Q: What does ML-r2SCAN+rVV10 with HSE06 band edges give for SmSF (001) on top of Cs$_{2}$S (100) (remark: 4f levels left out)?
A: The barrier height for holes going from SmSF to Cs$_{2}$S is -1.96 eV.

Q: What does ML-r2SCAN+rVV10 with HSE06 band edges give for I4/mmm SnF4(001) on Pnma GdGaO3(100) (remark: 4f levels left out)?
A: The barrier height for holes going from SnF$_{4}$ to GdGaO$_{3}$ is -3.46 eV.

Q: What does ML-r2SCAN+rVV10 with HSE06 band edges give for P-3m1 MgCl2(0001) on P21/c TaON(111), fit 3?
A: The barrier height for holes going from MgCl$_{2}$ to TaON is -1.86 eV.

Task: estimate the ML-r2SCAN+rVV10 with HSE06 band edges result for NaInSe$_{2}$ (10$\bar{1}$4) on top of Zn$_{3}$P$_{2}$ (001).
Answer: barrier height for holes going from NaInSe$_{2}$ to Zn$_{3}$P$_{2}$ -1.80 eV

Task: estimate the ML-r2SCAN+rVV10 with HSE06 band edges result for BeSiN$_{2}$ (010) on top of GeSe (001).
Answer: barrier height for holes going from BeSiN$_{2}$ to GeSe -2.19 eV

Q: What does ML-r2SCAN+rVV10 with HSE06 band edges give for BaGeF$_{6}$ (11$\bar{2}$0) on top of Ca$_{3}$VN$_{3}$ (100)?
A: The barrier height for holes going from BaGeF$_{6}$ to Ca$_{3}$VN$_{3}$ is -6.88 eV.

Task: estimate the ML-r2SCAN+rVV10 with HSE06 band edges result for hexagonal GaN (10$\bar{1}$0) on top of InS (101).
Answer: barrier height for holes going from GaN to InS -0.97 eV

Q: What does ML-r2SCAN+rVV10 with HSE06 band edges give for LaNbO$_{4}$ (22$\bar{1}$) on top of KHoS$_{2}$ (0001) (remark: 4f levels left out)?
A: The barrier height for holes going from LaNbO$_{4}$ to KHoS$_{2}$ is -4.39 eV.

Q: What does ML-r2SCAN+rVV10 with HSE06 band edges give for R-3m YOF(01-12) on P4/nmm BiOF(001)?
A: The barrier height for holes going from YOF to BiOF is 0.15 eV.

Task: estimate the ML-r2SCAN+rVV10 with HSE06 band edges result for Na$_{2}$Se (111) on top of ZnO (10$\bar{1}$0).
Answer: barrier height for holes going from Na$_{2}$Se to ZnO 0.62 eV

Q: What does ML-r2SCAN+rVV10 with HSE06 band edges give for I-42d CdGeAs2(100) on I41/amd BaCu2O2(100)?
A: The barrier height for holes going from CdGeAs$_{2}$ to BaCu$_{2}$O$_{2}$ is 0.97 eV.

Q: What does ML-r2SCAN+rVV10 with HSE06 band edges give for WO$_{3}$ (001) on top of SnO$_{2}$ (110)?
A: The barrier height for holes going from WO$_{3}$ to SnO$_{2}$ is -0.05 eV.

Q: What does ML-r2SCAN+rVV10 with HSE06 band edges give for CdP$_{2}$ (100) on top of Ca$_{2}$Nb$_{2}$O$_{7}$ (110)?
A: The barrier height for holes going from CdP$_{2}$ to Ca$_{2}$Nb$_{2}$O$_{7}$ is 1.61 eV.

Task: estimate the ML-r2SCAN+rVV10 with HSE06 band edges result for Cu$_{2}$SiSe$_{3}$ (010) on top of CdTe (110).
Answer: barrier height for holes going from Cu$_{2}$SiSe$_{3}$ to CdTe 0.29 eV

Task: estimate the ML-r2SCAN+rVV10 with HSE06 band edges result for BaS (100) on top of CdP$_{2}$ (010).
Answer: barrier height for holes going from BaS to CdP$_{2}$ -1.35 eV

Q: What does ML-r2SCAN+rVV10 with HSE06 band edges give for Sc$_{2}$S$_{3}$ (001) on top of La$_{2}$O$_{2}$S (0001)?
A: The barrier height for holes going from Sc$_{2}$S$_{3}$ to La$_{2}$O$_{2}$S is 0.73 eV.

Q: What does ML-r2SCAN+rVV10 with HSE06 band edges give for BaO (100) on top of CuNbO$_{3}$ (110)?
A: The barrier height for holes going from BaO to CuNbO$_{3}$ is 0.10 eV.

Task: estimate the ML-r2SCAN+rVV10 with HSE06 band edges result for AlInAs$_{2}$ (100) [zincblende (110)] on top of SrS (100).
Answer: barrier height for holes going from AlInAs$_{2}$ to SrS 1.45 eV

Q: What does ML-r2SCAN+rVV10 with HSE06 band edges give for R-3m NaInS2(10-11) on I-42d CuBS2(110)?
A: The barrier height for holes going from NaInS$_{2}$ to CuBS$_{2}$ is -0.70 eV.

Q: What does ML-r2SCAN+rVV10 with HSE06 band edges give for Fm-3m LiCl(100) on I4/mmm Ca4As2O(001)?
A: The barrier height for holes going from LiCl to Ca$_{4}$As$_{2}$O is -3.91 eV.

Q: What does ML-r2SCAN+rVV10 with HSE06 band edges give for Y$_{2}$MoO$_{6}$ (010) on top of CaSnF$_{6}$ (01$\bar{1}$2)?
A: The barrier height for holes going from Y$_{2}$MoO$_{6}$ to CaSnF$_{6}$ is 3.54 eV.

Task: estimate the ML-r2SCAN+rVV10 with HSE06 band edges result for LaSeF (0001) on top of cubic HfO$_{2}$ (111), lattice match 2.
Answer: barrier height for holes going from LaSeF to HfO$_{2}$ 2.54 eV

Task: estimate the ML-r2SCAN+rVV10 with HSE06 band edges result for Cu$_{2}$ZnSiS$_{4}$ (110) on top of Sr$_{2}$ZnN$_{2}$ (001), lattice match 2.
Answer: barrier height for holes going from Cu$_{2}$ZnSiS$_{4}$ to Sr$_{2}$ZnN$_{2}$ -1.32 eV

Q: What does ML-r2SCAN+rVV10 with HSE06 band edges give for R-3m Cs2O(0001) on F-43m GaN(110)?
A: The barrier height for holes going from Cs$_{2}$O to GaN is 2.40 eV.